formula, symmetry, theory, Poisson ratio (ν)
Au2Ba5N2, C2/m, ML-r2SCAN meta-GGA, 0.340
WNbZrTm2N7, P-1, ML-r2SCAN+rVV10, 0.286
In2Cd3Se6, P-3m1, ML-r2SCAN+rVV10, 0.349
SrRe2Ge2, I4/mmm, ML-r2SCAN meta-GGA, 0.256
Co3Cu2, R-3m, ML-r2SCAN meta-GGA, 0.311
RbHRuO2, Pnna, ML-r2SCAN meta-GGA, 0.306
AlZnCa, C2/m, ML-r2SCAN meta-GGA, 0.214
TiHf, P21/m, ML-r2SCAN meta-GGA, 0.284
KCuHgGeSe4, I-4, ML-r2SCAN+rVV10, 0.310
Cr6TiHfP8O32, Imm2, ML-r2SCAN+U, 0.290
Gd2CuSbPtW, Pnma, ML-r2SCAN meta-GGA, 0.306
ZnCaSr2La, P4/mmm, ML-r2SCAN meta-GGA, 0.253